Surrogate-model predictions

TaAs2(20-1) [C2/m] on top of Rb2PtCl6(100) [Fm-3m] was studied in ML-r2SCAN+rVV10 (remark: this method failed a lab check: work of separation), where its work of separation equals 0.3 J/m^2.
P21/m Ta2Se3(10-1) on Fd-3m LaPt2(111) was studied in ML-r2SCAN+rVV10, where its work of separation equals 1.58 J/m^2.
LaCuO3(01-12) [R-3c] on top of WP2(021) [Cmc2_1] was studied in ML-r2SCAN+rVV10, where its work of separation equals 3.01 J/m^2.
NbP(101) [I4_1md] on top of Pd(100) [Fm-3m] was studied in ML-r2SCAN+rVV10, where its work of separation equals 4.11 J/m^2.
Within ML-r2SCAN+rVV10, Ca4Sb2O(001) [I4/mmm] on top of Y3TaO7(010) [C222_1] is found to have a work of separation of 0.81 J/m^2.
Within ML-r2SCAN+rVV10, TiAl(101) in contact with lithium niobate-type LiTaO3(10−10) (remark: this method failed a lab check: a work of adhesion's change between two substrates) is found to have a work of separation of 2.04 J/m^2.
Within ML-r2SCAN+rVV10, Ga2O3(01-12) [R-3c] on top of InBO3(10-11) [R-3c] is found to have a work of separation of 1.27 J/m^2.
InN(0001)B [P6_3mc] on top of KAuO2(011) [Pmmm] was studied in ML-r2SCAN+rVV10, where its work of separation equals 0.84 J/m^2.
Within ML-r2SCAN+rVV10, Fd-3m NdPt2(110) on Fd-3m La2Zr2O7(110) (remark: this method failed a lab check: work of separation) is found to have a work of separation of 1.33 J/m^2.
Within ML-r2SCAN+rVV10, Ga(100) [Cmce] on top of SrSe(100) [Fm-3m] (remark: this method failed a lab check: work of separation) is found to have a work of separation of 0.61 J/m^2.
W(110) [Im-3m] on top of MgCu2(111) [Fd-3m] was studied in ML-r2SCAN+rVV10, where its work of separation equals 4.01 J/m^2.
Within ML-r2SCAN+rVV10, Fddd Ag2SO4(011) on P4/nmm TmOI(001) is found to have a work of separation of 0.41 J/m^2.
Within ML-r2SCAN+rVV10, Al(111) [Fm-3m] on top of TiSi(001) [Pnma] is found to have a work of separation of 2.36 J/m^2.
Within ML-r2SCAN+rVV10, TmIn3(111) [Pm-3m] on top of Os(10-11) [P6_3/mmc] is found to have a work of separation of 3.68 J/m^2.
YF3(010) [Pnma] on top of RuSb2(110) [Pnnm] was studied in ML-r2SCAN+rVV10, where its work of separation equals 0.33 J/m^2.
Within ML-r2SCAN+rVV10, Pt2Ge3(100) [Pnma] on top of K2PtS2(011) [Immm] (remark: this method failed a lab check: work of separation) is found to have a work of separation of 0.87 J/m^2.
W2C(101) [Pbcn] on top of ThO2(111) [Fm-3m] was studied in ML-r2SCAN+rVV10 (remark: this method failed a lab check: work of separation), where its work of separation equals 1.98 J/m^2.
Within ML-r2SCAN+rVV10, Pd4S(100) [P-42_1c] on top of PdHg(101) [P4/mmm] is found to have a work of separation of 2.75 J/m^2.
CuSe2(101) [Pnnm] on top of Cd(0001) [P6_3/mmc] was studied in ML-r2SCAN+rVV10, where its work of separation equals 0.75 J/m^2.
Within ML-r2SCAN+rVV10, P42/mnm MgH2(110) on I-42d CuAlTe2(001) is found to have a work of separation of 0.64 J/m^2.
Be(0001) in contact with TaN-terminated ε-Fe2N-type Ta2N(10−11) was studied in ML-r2SCAN+rVV10 (remark: this method has passed no lab check, and failed one on pairs that react), where its work of separation equals 2.66 J/m^2.
IrGe4(0001) [P3_121] on top of BaMg2Sb2(0001) [P-3m1] was studied in ML-r2SCAN+rVV10 (remark: this method failed a lab check: work of separation), where its work of separation equals 1.14 J/m^2.
Within ML-r2SCAN+rVV10, Ag(110) [Fm-3m] on top of LaSF(001) [P4/nmm] (remark: this method failed a lab check: work of separation) is found to have a work of separation of 0.95 J/m^2.
Ni(001) on MoB2(10−14) (rhombohedral MoB2 structure) was studied in ML-r2SCAN+rVV10 (remark: this method has passed no lab check, and failed one on pairs that react), where its work of separation equals 4.34 J/m^2.
Within ML-r2SCAN+rVV10, BeSe(110) [F-43m] on top of MgF2(110) [P4_2/mnm] is found to have a work of separation of 0.41 J/m^2.
Within ML-r2SCAN+rVV10, R-3m PdCoO2(01-15) on I4/mcm Mo5Si3(110) is found to have a work of separation of 3.49 J/m^2.
TaP(101) [I4_1md] on top of Cs(110) [Im-3m] was studied in ML-r2SCAN+rVV10, where its work of separation equals 1.37 J/m^2.
Within ML-r2SCAN+rVV10, P-3m1 CaMg2Sb2(0001) on P212121 BaSiO3(001) is found to have a work of separation of 0.83 J/m^2.
Within ML-r2SCAN+rVV10, HfTe2(0001) [P-3m1] on top of Nb5Si3(110) [I4/mcm] is found to have a work of separation of 1.65 J/m^2.
TmMg(100) [Pm-3m] on top of TiO2(100) [P4_2/mnm] was studied in ML-r2SCAN+rVV10 (remark: this method failed a lab check: work of separation), where its work of separation equals 2.7 J/m^2.
Pm-3m ThRh3(100) on Pm-3m YZn(100) was studied in ML-r2SCAN+rVV10, where its work of separation equals 4.6 J/m^2.
HoHg(110) [Pm-3m] on top of Ge4As2Te7(0001) [R-3m] was studied in ML-r2SCAN+rVV10 (remark: this method failed a lab check: work of separation), where its work of separation equals 1.46 J/m^2.